Predictions of a model fitted to DFT for materials that may not exist (not simulated directly)

Within ML-r2SCAN meta-GGA, CoNi4GaTe2 [R-3m] is found to have a density of states at the Fermi level of 0.551 per eV per atom. Within ML-r2SCAN meta-GGA, Li2YbNb2O7 [P-3] is found to have a density of states at the Fermi level of 0.381 per eV per atom. Within ML-r2SCAN meta-GGA, Ge4SnBiN2 [P-6m2] is found to have a density of states at the Fermi level of 0.221 per eV per atom. LaSn2Si3 [P4/mmm] was studied in ML-r2SCAN meta-GGA, where its density of states at the Fermi level equals 0.465 per eV per atom. Within ML-r2SCAN meta-GGA, Ag4Zn2Cu [Cm] is found to have a density of states at the Fermi level of 0.268 per eV per atom. Zr2In2Sn [Pm-3m] was studied in ML-r2SCAN meta-GGA, where its density of states at the Fermi level equals 0.528 per eV per atom. Ba2Ga4Cu4Ag2Sn [Cmmm] was studied in ML-r2SCAN meta-GGA, where its density of states at the Fermi level equals 0.395 per eV per atom. BiAsIr4Rh2 [P-62m] was studied in ML-r2SCAN meta-GGA, where its density of states at the Fermi level equals 0.658 per eV per atom. ScVGa4 [P4/mmm] was studied in ML-r2SCAN meta-GGA, where its density of states at the Fermi level equals 0.271 per eV per atom. Hf2BaNiCu2Zn3 [Amm2] was studied in ML-r2SCAN meta-GGA, where its density of states at the Fermi level equals 0.681 per eV per atom. Within ML-r2SCAN meta-GGA, Pd13Sn2 [R-3] is found to have a density of states at the Fermi level of 0.75 per eV per atom. Within ML-r2SCAN meta-GGA, TmNi2Ge2 [I4/mmm] is found to have a density of states at the Fermi level of 0.603 per eV per atom. La7ThBr12 [Pm] was studied in ML-r2SCAN+rVV10, where its density of states at the Fermi level equals 0.336 per eV per atom. Sc2Pt4SnAl [Amm2] was studied in ML-r2SCAN meta-GGA, where its density of states at the Fermi level equals 0.320 per eV per atom. Within ML-r2SCAN meta-GGA, Ga8Si [P4_2/mnm] is found to have a density of states at the Fermi level of 0.375 per eV per atom. Ca2GePtZn6 [Fm-3m] was studied in ML-r2SCAN meta-GGA, where its density of states at the Fermi level equals 0.299 per eV per atom. Within ML-r2SCAN meta-GGA, Ba3Zn2As4 [C2/m] is found to have a density of states at the Fermi level of 0.087 per eV per atom. Within ML-r2SCAN meta-GGA, Y6Si2SeO3 [R-3m] is found to have a density of states at the Fermi level of 0.328 per eV per atom. Within ML-r2SCAN meta-GGA, Ta12CoGe3B5 [Pm-3n] is found to have a density of states at the Fermi level of 0.429 per eV per atom. Ba4Ni3Hg2Bi12 [P4mm] was studied in ML-r2SCAN+rVV10, where its density of states at the Fermi level equals 0.526 per eV per atom. Mg3Zr4N7 [R3] was studied in ML-r2SCAN meta-GGA, where its density of states at the Fermi level equals 0.124 per eV per atom. Within ML-r2SCAN meta-GGA, La2V4RuNi [Amm2] is found to have a density of states at the Fermi level of 0.83 per eV per atom. Ba3Sn2 [P42/mnm] was studied in ML-r2SCAN meta-GGA, where its density of states at the Fermi level equals 0.598 per eV per atom. Within ML-r2SCAN meta-GGA, In7PtSb2 [P3m1] is found to have a density of states at the Fermi level of 0.342 per eV per atom. V12GaSn3 [Pmmm] was studied in ML-r2SCAN meta-GGA, where its density of states at the Fermi level equals 0.709 per eV per atom. Ti6MnSb2 [P-62m] was studied in ML-r2SCAN meta-GGA, where its density of states at the Fermi level equals 0.650 per eV per atom. CaAg8Bi4 [I4/mmm] was studied in ML-r2SCAN meta-GGA, where its density of states at the Fermi level equals 0.303 per eV per atom. LaYSiS [R3m] was studied in ML-r2SCAN+rVV10, where its density of states at the Fermi level equals 0.179 per eV per atom. La3Au2Zn [P4/mmm] was studied in ML-r2SCAN meta-GGA, where its density of states at the Fermi level equals 0.76 per eV per atom. Within ML-r2SCAN meta-GGA, LaZr3Al2AgPo6W2 [I4mm] is found to have a density of states at the Fermi level of 0.338 per eV per atom. Within ML-r2SCAN+rVV10, Ba2InSnZr5 [Cmc2_1] is found to have a density of states at the Fermi level of 0.72 per eV per atom. Within ML-r2SCAN meta-GGA, Ba3MnFeAgIr6 [P4/mmm] is found to have a density of states at the Fermi level of 0.596 per eV per atom.